compound & space group & system & theory & remark & (+/0) level relative to the valence band maximum [eV] \\
\hline
Ba₄KCsO₅ & P2/m & vacancy on the O sublattice (V_O) & ML-r²SCAN with HSE06 band edges & further charges may be stable & 3.0 \\